Formula; Method; Electron barrier [eV]
Os(0001) on Ta2O5(100) (B-type pentoxide structure); ML-r2SCAN+rVV10 with HSE06 band edges; 1.35
Hf (0001) in contact with SrMoO₄ (112); ML-r2SCAN+rVV10 with HSE06 band edges; 0.68
Re (0001) in contact with CaO (001); ML-r2SCAN+rVV10 with HSE06 band edges; 2.47
Au (111) in contact with ScN (001); ML-r2SCAN+rVV10 with HSE06 band edges; 0.18
Pb (111) in contact with AlF₃ (10−10); ML-r2SCAN+rVV10 with HSE06 band edges; 1.60
Al₃Sc (111) in contact with BaF₂ (111); ML-r2SCAN+rVV10 with HSE06 band edges; 2.48
Na(110) on TiO2(001) (brookite structure); ML-r2SCAN+rVV10 with HSE06 band edges; 0.17
Bi (0001) in contact with polar orthorhombic hafnia-type ZrO₂ (110); ML-r2SCAN+rVV10 with HSE06 band edges; 2.56
Pb (111) in contact with MgO (001); ML-r2SCAN+rVV10 with HSE06 band edges; 3.71
Mo (110) in contact with LiNbO₃ (11−20); ML-r2SCAN+rVV10 with HSE06 band edges; 0.87
Al (001) in contact with Bi₂O₃ (−101); ML-r2SCAN+rVV10 with HSE06 band edges; 1.07
Pt(111) on MgAl2O4(001) (spinel structure); ML-r2SCAN+rVV10 with HSE06 band edges; 4.16